Estimates from a network trained on simulations for real and hypothetical materials (not first-principles results).

With ML-r²SCAN, we obtain for amorphous Ga76Sc24 oxide (remark: a learned potential made the glass) a predicted band gap E<sub>g</sub> including band-tail states of 3.40 eV.
With ML-r2SCAN with HSE06 band edges, we obtain for H in an interstitial position (H<sub>i</sub>) in MoK<sub>3</sub>S<sub>3</sub> [C2/m] (in the growth that favours it most) (remark: further charges may be stable) a formation energy for E<sub>F</sub> in the middle of the band gap of 1.24 eV.
With ML-HSE, we obtain for the CrP<sub>3</sub>O<sub>9</sub> (10-2) surface [P2<sub>1</sub>/c] (from the bulk band edges) an E<sub>vac</sub> − E<sub>VBM</sub> of 9.40 eV.
Calculations on amorphous Pd65B20Y15 with ML-r²SCAN (remark: a learned potential made the glass) yield a dens. of 8.28 g/cm3.